Estimates for ideal, clean interfaces

With ML-r2SCAN+rVV10, we obtain for Rh (110) (Fm3̄m) on a RuTe₂ (100) (Pa3̄) substrate (remark: this method failed a lab check: work of separation) a work of separation of 2.4 J/m².
With ML-r2SCAN+rVV10, we obtain for Pm-3m RuAl(100) on Fd-3m Ti2C(111) a work of separation of 6 J/m².
Calculations on Ga(010) on YTaO4(−111) (M′-fergusonite structure) with ML-r2SCAN+rVV10 (remark: this method failed a lab check: a work of adhesion's change between two substrates) yield a work of separation of 0.6 J/m².
With ML-r2SCAN+rVV10, we obtain for AlInAs₂ (100) (P4̄m2) [zincblende (110)] on a KMgF₃ (100) (Pm3̄m) substrate a work of separation of 0.5 J/m².
With ML-r2SCAN+rVV10, we obtain for BaBr₂ (001) (Pnma) on a PbBr₂ (001) (Pnma) substrate a work of separation of 0.6 J/m².
Calculations on Zr₉S₂ (001) (I4₁/amd) on an InI (010) (Cmcm) substrate with ML-r2SCAN+rVV10 (remark: this method failed a lab check: work of separation) yield a work of separation of 2 J/m².
Calculations on Mo₂N (001) (I4₁/amd) on an Y₅Ge₃ (101̄0) (P6₃/mcm) substrate with ML-r2SCAN+rVV10 yield a work of separation of 2.8 J/m².
Calculations on Pm-3m NbIr3(110) on Pmmn CuTe(001) with ML-r2SCAN+rVV10 yield a work of separation of 2 J/m².
With ML-r2SCAN+rVV10, we obtain for MgCu₂ (100) (Fd3̄m) on a NbN (100) (Fm3̄m) substrate a work of separation of 1.8 J/m².
Calculations on W (110) (Im3̄m) on a LiC (101) (Immm) substrate with ML-r2SCAN+rVV10 (remark: this method failed a lab check: work of separation) yield a work of separation of 2.3 J/m².
With ML-r2SCAN+rVV10, we obtain for LuRh₂ (111) (Fd3̄m) on a Rh (100) (Fm3̄m) substrate a work of separation of 4.7 J/m².
Calculations on Mo₂B (211) (I4/mcm) on a Cs₂O (0001) (R3̄m) substrate with ML-r2SCAN+rVV10 (remark: this method failed a lab check: work of separation) yield a work of separation of 0.6 J/m².
With ML-r2SCAN+rVV10, we obtain for SnTe (111) (Fm3̄m) on a Si (111) (Fd3̄m) substrate a work of separation of 1.2 J/m².
With ML-r2SCAN+rVV10, we obtain for VH₂ (111) (Fm3̄m) on a TaN (101̄1) (P6̄2m) substrate a work of separation of 2.7 J/m².
With ML-r2SCAN+rVV10, we obtain for CrB₄ (100) (Pnnm) on a MoSe₂ (0001) (P6₃/mmc) substrate (remark: this method failed a lab check: work of separation) a work of separation of 1.6 J/m².
Calculations on YSi₂ (101̄0) (P6/mmm) on a Ta₃AlC₂ (0001) (P6₃/mmc) substrate with ML-r2SCAN+rVV10 yield a work of separation of 3.8 J/m².
Calculations on Ir (100) (Fm3̄m) on a TaAs (101) (I4₁md) substrate with ML-r2SCAN+rVV10 yield a work of separation of 5 J/m².
With ML-r2SCAN+rVV10, we obtain for ZrW₂ (110) (Fd3̄m) on a WSi₂ (101) (I4/mmm) substrate a work of separation of 4.8 J/m².
With ML-r2SCAN+rVV10, we obtain for TiH₂ (101) (I4/mmm) on a ZnSiAs₂ (101) (I4̄2d) substrate (remark: this method failed a lab check: work of separation) a work of separation of 0.9 J/m².
With ML-r2SCAN+rVV10, we obtain for NiSb (0001) (P6₃/mmc) on a Ti₄O₅ (101) (I4/m) substrate a work of separation of 3.5 J/m².
With ML-r2SCAN+rVV10, we obtain for Pt (111) (Fm3̄m) on a CsPbCl₃ (100) (Pm3̄m) substrate (remark: this method failed a lab check: work of separation) a work of separation of 0.9 J/m².
With ML-r2SCAN+rVV10, we obtain for Fm-3m Li2Se(111) on Immm Rb2PtS2(011) a work of separation of 0.4 J/m².
With ML-r2SCAN+rVV10, we obtain for PrHg (100) (Pm3̄m) on a HfO₂ (110) (Fm3̄m) substrate (remark: this method failed a lab check: work of separation) a work of separation of 1.7 J/m².
With ML-r2SCAN+rVV10, we obtain for Ti₅Si₄ (100) (P4₁2₁2) on a CdS (101̄0) (P6₃mc) substrate (remark: this method failed a lab check: work of separation) a work of separation of 1.8 J/m².
With ML-r2SCAN+rVV10, we obtain for Pm-3m FeCo(110) on Cmc21 Ca3Ti2O7(100) (remark: this method failed a lab check: work of separation) a work of separation of 1 J/m².
With ML-r2SCAN+rVV10, we obtain for TiGe₂ (111) (Fddd) on a VNi₃ (001) (I4/mmm) substrate a work of separation of 3.7 J/m².
With ML-r2SCAN+rVV10, we obtain for Ti (0001) (P6₃/mmc) on a Fe₃Al₂Si₄ (010) (Cmcm) substrate a work of separation of 4 J/m².
With ML-r2SCAN+rVV10, we obtain for MgRh₂O₄ (100) (Fd3̄m) on a SrZrO₃ (010) (Pnma) substrate a work of separation of 2.4 J/m².
Calculations on MoO₂ (010) (P2₁/c) on a NbTe₄ (111) (P4/mcc) substrate with ML-r2SCAN+rVV10 yield a work of separation of 0.6 J/m².
Calculations on YMg (100) (Pm3̄m) on an Ir (100) (Fm3̄m) substrate with ML-r2SCAN+rVV10 yield a work of separation of 4.9 J/m².
Calculations on Sr₂Si (100) (Pnma) on a CdBr₂ (0001) (P6₃mc) substrate with ML-r2SCAN+rVV10 yield a work of separation of 0.5 J/m².
Calculations on YAg (110) (Pm3̄m) on a PtCoO₂ (011̄2) (R3̄m) substrate with ML-r2SCAN+rVV10 yield a work of separation of 3.3 J/m².